According to ML-r²SCAN with HSE06 band edges, interstitial H in MgHgZn2S4 (I-42m) (in the growth that favours it most) (remark: further charges may be stable) has a formation energy with Fermi level in mid gap of 1.24 eV.